InTe3 in P1, (100)-oriented surface by ML-r²SCAN => ionisation energy 5.19 eV